formula & symmetry & system & theory & remark & result \\
\hline
Ba3Ca4O7 & Immm & interstitial Ba & ML-r2SCAN with HSE06 band edges & further charges may be stable & charge-state transition level (+/0) referenced to the VBM 3.82 eV \\
trigonal CaMg2As2(0001) covered by fcc Cu(100), coincidence cell 3 & - & - & ML-r2SCAN+rVV10 with HSE06 band edges & this method failed a lab check & Schottky barrier Φ_n 0.79 eV \\
Y4ThN4(0001) slab & R-3m, #166 & - & ML-r²SCAN & - & F adsorption energy (r2SCAN) -3.54 eV \\
a-Si5As16Se79 (at.%) & - & - & an ML model of a learned potential & - & density (d) 4.00 g/cm3 \\
BeGeS2I2 & I4_1/a, #88 & temperature: 300 & ML-r²SCAN & - & direction-averaged phonon thermal conductivity of the isotopically pure crystal at room temperature from the Boltzmann transport equation with r2SCAN 0.66 W/(m K) \\
C9H24Ga2N2 & P2/c & - & ML-r2SCAN+rVV10 & - & compression modulus 9.7 GPa \\
film of Cu3Au(111) on sinoite-structured Si2N2O(010) & - & - & ML-r2SCAN+rVV10 & this method failed a lab check & interfacial work of separation 1.65 J/m² \\
NaBr·H2O & Cmcm & Na migration by the interstitial mechanism, charge: 1, path: the easiest & ML-r2SCAN on a learned potential's paths & - & barrier height for migration 0.21 eV \\
Rb6Po2Bi6Au5 & Pa-3, #205 & Bi/Au site exchange, charge: 0 & ML-r²SCAN & - & antisite pair formation energy (nearby sites) 1.07 eV \\
ScHfCu10 & Pmmm & (112) surface & ML-r²SCAN & - & specific surface energy 1.69 J/m² \\
MnFeCoGe(112) slab & P4_2/mmc, #131 & - & ML-PBEsol & - & work function 4.76 eV \\
cupric pyrophosphate & P-1, #2 & - & ML-r2SCAN+rVV10 & - & estimated energy band gap 1.50 eV \\
a-La0.96Zr0.04O1.303N0.145 & - & - & ML-r2SCAN with HSE06's shift & a learned potential made the glass; this method failed a lab check & estimated Tauc-plot optical bandgap 3.32 eV \\
Ni3Sn4/Si(001), with interfacial In & - & - & ML-r²SCAN & - & interface energy 0.79 J/m² \\
Zn3WN4 & I-42m, #121 & - & ML-HSE06 with spin-orbit coupling where it matters, averaged at 300 K, over all directions & - & avg. m_h* at the HSE06 level 1.16 m_e \\
a-Ge13Te61Se26 (at.%) & - & - & ML-r2SCAN+rVV10 & a learned potential made the glass & E_form 0.02 eV/atom \\